Machine-learning estimates, not calculations

## diamond cubic silicon (Fd-3m, no. 227), nearest-neighbor F_i–Ag_Si pair
surrogate hybrid DFT (HSE06) results
remark: shallow levels aren't counted
transition level above valence band (+1/0): 0.44 eV

## monoclinic hafnium oxide (P21/c, no. 14), phosphorus diffusing interstitially, q = +3
surrogate DFT (r2SCAN) results
migration barrier: 2.51 eV